Estimates for ideal, clean interfaces

Calculations on Pnnm CuSe2 (010) on top of R-3m RbLuSe2 (10-14) with surrogate r2SCAN+rVV10 (remark: this method failed a lab check: work of separation) yield a work of separation per unit area of 0.43 J/m2. With surrogate r2SCAN+rVV10, we obtain for R-3m B (01-12) on top of R3m InSe (0001) a work of separation per unit area of 1.81 J/m2. With surrogate r2SCAN+rVV10, we obtain for Fdd2 Y3Ge5 (010) on top of Cmcm BaPdS2 (010) (remark: this method failed a lab check: work of separation) a work of separation per unit area of 1.3 J/m2. With surrogate r2SCAN+rVV10, we obtain for Fm-3m Pb (100) on top of Pbcn MgNb2O6 (110) (remark: this method failed a lab check: work of separation) a work of separation per unit area of 0.47 J/m2. Calculations on P-3m1 Co2AlSi2 (11-20) on top of P6/mmm LaZn5 (11-21) with surrogate r2SCAN+rVV10 yield a work of separation per unit area of 2.56 J/m2. Calculations on Cmcm NiB (010) on top of F-43m TiPtSn (100) with surrogate r2SCAN+rVV10 (remark: this method failed a lab check: work of separation) yield a work of separation per unit area of 2.36 J/m2. Calculations on Pnma LaAsTe (100) on top of P63mc GaN (10-10) with surrogate r2SCAN+rVV10 yield a work of separation per unit area of 1.08 J/m2. With surrogate r2SCAN+rVV10, we obtain for P21/c MoO2 (100) on top of I41md TaAs (001) a work of separation per unit area of 3.2 J/m2.